README: all listed values are machine-learned estimates of what the stated method would give and should not be cited as calculations or measurements. Some random noise has been added.

The estimated DFT (r2SCAN) prediction for the film-substrate work of separation (including relaxation, with the impurity remaining on the surface where it is more stable) of Rh(001) in contact with bixbyite-structured In2O3(110) across an interface containing P at 0.89 monolayer coverage (remark: not checked against measurements) is about 0.9 J/m^2.
Note on the Ir(001)-on-TiN(001) interface carrying a sheet density of 3.7e14 H atoms per cm² (remark: not checked against measurements): relaxed work of separation (cost per unit area of detaching the film, with the impurity on the more favourable face) with estimated DFT (r2SCAN) is 1.7 J/m^2.
When a film of Au(001) on MoO2(010) with 1.2e15 S atoms per square centimetre at the interface (remark: not checked against measurements) is treated with estimated DFT (r2SCAN), the relaxed interfacial work of separation is 0.1 J/m^2.
Here the work of separation (relaxed separated slabs minus the joined interface, per unit area, with the impurity on its preferred side) for Au(111) on WO3(001) with 2.8 atoms/nm² of H between them (remark: this method failed a lab check: a work of adhesion's change between two substrates) is given by estimated r2SCAN+rVV10 as 0.28 J/m^2.
Our estimated r2SCAN+rVV10 estimate of the work of separation (relaxed, with the impurity staying on whichever surface gives the lower energy) for the Cu(111)-on-Sc-terminated ScB2(0001) interface carrying 3.9 atoms/nm² of Cr (remark: this method has passed no lab check, and failed one on pairs that react) is about 3.2 J/m^2.
For the relaxed work of separation (impurity left on the energetically preferred surface) of an interface holding 6.4 N atoms per square nanometre between V(110) and NaF(001) (remark: this method failed a lab check: a work of adhesion's change between two substrates), estimated r2SCAN+rVV10 yields 0.7 J/m^2.
We report the estimated DFT (r2SCAN) relaxed work of separation (impurity left on the energetically preferred surface) for Pb(001)/Mo2C(101) with an amount of B equivalent to 0.90 ML between film and substrate (remark: not checked against measurements) as 1.27 J/m^2.
The estimated r2SCAN+rVV10 functional places the work of adhesion (energy per area to part the interface into relaxed surfaces, leaving the impurity where the energy is lower) for the Au(111)/Ta2Si(112) interface with 0.58 ML of H (remark: this method has passed no lab check, and failed one on pairs that react) at about 2.2 J/m^2.
Estimated work of separation (relaxed, with the impurity staying on whichever surface gives the lower energy) for Bi(0001) on Ta2C(01-12) with H impurities at 8.8e14 cm⁻² trapped beneath the film (remark: this method has passed no lab check, and failed one on pairs that react) (estimated r2SCAN+rVV10): 0.7 J/m^2.
We report the estimated r2SCAN+rVV10 relaxed work of adhesion for baddeleyite-structured HfO2(111) coated with Mo(110), with 1.2e15 F atoms per square centimetre at the boundary (remark: this method failed a lab check: a work of adhesion's change between two substrates) as 0.78 J/m^2.
With exchange and correlation described by estimated DFT (r2SCAN), the relaxed adhesion energy (work per area to split the interface, minimized over which surface keeps the impurity) for the interface between TiN(001) and C49-structured TiSi2(111) containing 5.8 atoms/nm² of C (remark: not checked against measurements) is 1.1 J/m^2.
